Surrogate-model predictions

Formula	Theory	Remark	Work of separation [J/m²]
cubic YMg(110)/inverse perovskite Ti<sub>3</sub>AlN(100) stack	ML-r2SCAN+rVV10	-	2.2
cubic HoTl(110)/orthorhombic Ti<sub>6</sub>Ge<sub>5</sub>(110) stack	ML-r2SCAN+rVV10	-	2.4
hexagonal MoP(10-10)/rhombohedral RbHoSe<sub>2</sub>(11-20) stack	ML-r2SCAN+rVV10	this method failed a lab check: work of separation	0.8
CsCl-type TiRe(111)/D0a Cu<sub>3</sub>Al(001) stack	ML-r2SCAN+rVV10	-	4
tetragonal PtS(101)/tetragonal Ba<sub>4</sub>As<sub>2</sub>O(001) stack	ML-r2SCAN+rVV10	-	1.2
cubic Th<sub>3</sub>P<sub>4</sub>(110)/cuprite Cu<sub>2</sub>O(110) stack	ML-r2SCAN+rVV10	-	2.7
Cd(0001) on Sc2O3(110) (bixbyite structure)	ML-r2SCAN+rVV10	this method failed a lab check: a work of adhesion's change between two substrates	0.7
R-3m Ba3Nb2O8(0001) on Fm-3m CrN(100)	ML-r2SCAN+rVV10	-	0.5
cubic GeTe(110)/chalcopyrite MgGeP<sub>2</sub>(001) stack	ML-r2SCAN+rVV10	-	0.9
cubic TaC(100)/hexagonal HfB<sub>2</sub>(10-11) stack	ML-r2SCAN+rVV10	-	2.7
B1 HoS(100)/cubic NaCl(110) stack	ML-r2SCAN+rVV10	this method failed a lab check: work of separation	0.6
I4/mcm CuAl2(211) on Pm-3m ThTe(110)	ML-r2SCAN+rVV10	-	1.8
I4/mmm In(101) on P4/nmm NdSF(001)	ML-r2SCAN+rVV10	this method failed a lab check: work of separation	0.6
L12 Ni<sub>3</sub>Si(110)/hexagonal PdTe(0001) stack	ML-r2SCAN+rVV10	-	3.5
P4/mmm CoPt(100) on R3c BiAlO3(11-20)	ML-r2SCAN+rVV10	this method failed a lab check: work of separation	2.4
tetragonal Th<sub>2</sub>N<sub>2</sub>Te(103)/tetragonal BaTiO<sub>3</sub>(210) stack	ML-r2SCAN+rVV10	-	1.9